Machine-learned estimates follow: all values approximate what the named method would give, and none is a calculation or measurement. Some random noise has been added.

The predicted pair dissociation energy (energy needed to split the neutral pair into isolated neutral defects) for the nearest-neighbour pair of one O atom in an interstitial position and the Pd_Si substitutional defect in Si2N2O, using ML-predicted HSE06, is 2.1 eV.
With the ML-predicted r2SCAN functional, the relaxed adhesion energy (work per area to split the interface, minimized over which surface keeps the impurity) for Rh(001) deposited over 2/3 ML of B on B-ended aluminium diboride-type NbB2(0001) (remark: not checked against measurements) works out to about 2.2 J/m2.
The predicted defect-pair binding energy for the Se_O substitutional defect adjacent to a single Y atom replacing Ge in rutile GeO2 (remark: all defects neutral), using ML-predicted HSE06, is about -0.1 eV.
We consider one Cl atom in place of a host O atom in the first coordination shell of a single Si atom replacing Ti in TiO2 (P42/mnm), for which the ML-predicted HSE06 binding energy (energy released when two neutral defects form a neutral pair) is 1.54 eV.
Entry for the Al3Sc(111)/C49-type TiSi2(111) stack with 2.9 atoms of O per square nanometre between the layers (remark: not checked against measurements): ML-predicted r2SCAN relaxed film-substrate work of separation = 1.22 J/m².
The ML-predicted r2SCAN+rVV10 film-substrate work of separation (including relaxation, with the impurity remaining on the surface where it is more stable) for Ag(111) on LaAlO3(10-14) (rhombohedral perovskite structure) with an amount of N equivalent to 1/3 ML between them (remark: this method failed a lab check: a work of adhesion's change between two substrates) is 0.9 J/m².
The ML-predicted r2SCAN result for the work of separation after relaxation of W(110) on TaN-ended tungsten carbide-type TaN(10-11) with 3.3e14 atoms/cm² of N trapped beneath the film (remark: not checked against measurements) is 2.9 J/m².
ML-predicted HSE06 puts the binding energy for Cd occupying one Si site adjacent to substitutional Mn in silicon (remark: all defects neutral) at 0.4 eV.
The short answer is that the ML-predicted HSE06 defect binding energy (pair and separate parts all uncharged, positive means bound) for GaN containing an interstitial Mo atom and Cl at a site normally held by N as nearest neighbours is 0.6 eV.
Here the interface segregation energy (referenced to the dopant inside the semiconductor, negative if the best interface site attracts it) for substitutional In on the Ge site in the interfacial region of Lu3Si5/Ge(111) (remark: an idealized interface) is given by ML-predicted r2SCAN as about -0.9 eV.
Based on ML-predicted r2SCAN, the interface segregation energy for interstitial B where Sr5Si3 meets SiGe(001) (remark: an idealized interface) is estimated at about -1.97 eV.
